Neural-network predictions (not first-principles results):

| Compound | Functional | Remark | Dielectric constant κ (static) |
|---|---|---|---|
| amorphous 25.8Ga2O3·50.3GeO2·23.9SnO2 | ML-r2SCAN | a learned potential made the glass | 10 |
| amorphous In37Mg28Al25Zn10 oxide | ML-r2SCAN | a learned potential made the glass | 12 |
| amorphous 66.3SiO2·10.5P2O5·17.4ZnO·5.8La2O3 | ML-r2SCAN | a learned potential made the glass | 6.3 |
| amorphous Si16Sb24Se60 | ML-r2SCAN | a learned potential made the glass | 14 |